* FeLaLiTeO6 [R3]: ML-r²SCAN+U (remark: without LO-TO splitting) ω_max(Γ) 702 cm-1
* CsNaTcF6 [P-31c], interstitial Na: ML-HSE06 hybrid DFT (remark: further charges may be stable) E(+/0) - E_VBM 3.74 eV
* Fm-3m TiC(100) on P63mc GaN(11-20): ML-r²SCAN+rVV10 (remark: this method failed a lab check) work of separation W_sep 1.83 J/m²
* Ga6Ni5Fe [Immm]: ML-r²SCAN, quasi-harmonic to first order r²SCAN orientation-averaged coefficient of linear thermal expansion at 300 K 14.6 ppm/°C